# Properties predicted by machine learning for real and hypothetical materials

crystal  symmetry  method  conduction-band effective mass [mₑ]
Au2MgF8  #14  ML-DFT (r2SCAN)  2.8
Sn2P2Se6  P21/c  ML-r²SCAN+rVV10  0.57